# Properties predicted by machine learning for materials that may not exist (not calculations)

| Crystal | Functional | Remark | Valence offset (film less substrate) [eV] |
|---|---|---|---|
| film of RbTbS₂(101̄4) [R3̄m] on SnSb₂Te₄(0001) [R3̄m] | ML-r²SCAN+rVV10 with HSE06 band edges | 4f levels left out | -0.67 |
| film of Sr₂ZnN₂(001) [I4/mmm] on YNiBi(110) [F4̄3m] | ML-r²SCAN+rVV10 with HSE06 band edges | - | -0.94 |